{"compound": "AuMnO4", "space_group": "No. 12", "method": "ML-r2SCAN+U+rVV10", "hole effective mass [m_e]": 2.5}
{"compound": "VRuLa", "space_group": "No. 107", "method": "ML-r2SCAN", "free-carrier plasma frequency [eV]": 3.4}
{"compound": "Ni(111) on MgO(110) (rock salt structure)", "method": "ML-r2SCAN+rVV10", "remark": "this method failed a lab check", "separation work [J/m²]": 2.1}
{"compound": "NH4MnF3", "space_group": "C2/c", "system": "(001) surface, from the bulk band edges", "method": "ML-r2SCAN+U", "ionization potential (IP) [eV]": 5.4}
{"compound": "Rh2Si2O7", "space_group": "No. 227", "method": "ML-r2SCAN", "orientation-averaged linear expansion coefficient α(300 K) [ppm/K]": 5}
{"compound": "trigonal SnS2(0001)/cubic BaSe(100) interface", "method": "ML-r2SCAN+rVV10", "remark": "this method failed a lab check", "ideal work of separation (W_sep) [J/m²]": 0.3}
{"compound": "GdRuB4", "space_group": "Pbam", "system": "(021) surface", "method": "ML-RPBE", "RPBE-calculated nitrogen adsorption energy ΔE_N* [eV]": -1.2}
{"compound": "LaSc2In2", "space_group": "P4/mbm", "method": "ML-HSE06", "predicted band-gap energy [eV]": 0.0}
{"compound": "LiMgAlP2", "space_group": "No. 82", "system": "evaluated at temperature T = 300 K", "method": "ML-r2SCAN", "isotopically pure lattice thermal conductivity [W/(m K)]": 13}
{"compound": "interface of NaTa0.25Sb0.75O3 with CaHfO3 grown on SrTiO3(001)", "method": "an ML model of a dielectric-dependent hybrid + spin-orbit coupling", "remark": "this method failed a lab check", "VBO (first layer relative to the second layer) [eV]": -0.5}
{"compound": "ordered AgIn0.5Al0.5O2", "space_group": "No. 164", "system": "F(O) center", "method": "ML-r2SCAN with HSE06 band edges", "remark": "further charges may be stable", "(1+/0) donor level above the valence band [eV]": 1.9}
{"compound": "Co3SeC", "space_group": "Pm-3m", "system": "neutral C vacancy, C-rich", "method": "ML-r2SCAN", "E_form [eV]": -0.7}
{"compound": "AuIn2/4H-SiC(000-1) stack", "method": "ML-r2SCAN with HSE06 band edges", "remark": "this method failed a lab check", "electron injection barrier [eV]": 2.3}
{"compound": "CdBe2Se3", "space_group": "No. 36", "system": "Se(i) center, defect formation energy minimized over growth conditions", "method": "ML-r2SCAN+rVV10 with HSE06 band edges", "remark": "further charges may be stable", "formation energy ΔEf with the Fermi level at the center of the bandgap [eV]": 2.4}
{"compound": "Si", "space_group": "Cmcm", "system": "As on Si's site", "method": "ML-r2SCAN with HSE06 band edges", "remark": "further charges may be stable", "(1+/0) donor level above the valence band [eV]": 1.0}
{"compound": "Ca3Ag2Zn4", "space_group": "No. 12", "method": "ML-r2SCAN", "enthalpy of formation [eV per atom]": -0.3}
{"compound": "trirutile MgSb2O6(100) with an orthorhombic CoGe2(110) overlayer", "method": "ML-r2SCAN+rVV10 with HSE06 band edges", "remark": "this method failed a lab check", "electron injection barrier [eV]": 0.0}
{"compound": "ordered Mg0.5Cd0.5GeAs2", "space_group": "No. 82", "system": "vanadium atom occupying a Mg lattice site, defect formation energy minimized over growth conditions", "method": "ML-r2SCAN+rVV10 with HSE06 band edges", "remark": "further charges may be stable", "formation energy ΔEf with the Fermi level at the center of the bandgap [eV]": 1.2}
{"compound": "non-crystalline Si91C9 (2.564 g/cc)", "method": "ML-r2SCAN+rVV10", "remark": "a learned potential made the glass", "formation energy per atom [eV per atom]": 0.3}
{"compound": "ordered GaSb0.125As0.875", "space_group": "No. 216", "system": "interstitial Ga diffusion, ion charge: 3, path: the easiest", "method": "ML-HSE06 on a learned potential's paths", "diffusion barrier [eV]": 0.8}
{"compound": "GdCrTeO6", "space_group": "No. 163", "method": "ML-r2SCAN+U and HSE06", "ion-clamped dielectric constant": 3.8}
{"compound": "Zr3CuIrAuZn3", "space_group": "No. 174", "method": "ML-r2SCAN", "free-carrier plasma frequency [eV]": 3.3}
{"compound": "Mg5Tl4Cu15O12", "space_group": "P-3m1", "method": "ML-r2SCAN+U", "orientation-averaged linear expansion coefficient α(300 K) [ppm/K]": 13}
{"compound": "hexagonal MoSe2(0001) deposited on orthorhombic Gd3NbO7(111)", "method": "ML-r2SCAN+rVV10 with HSE06 band edges", "remark": "4f levels left out", "VBO (film relative to the substrate) [eV]": 1.2}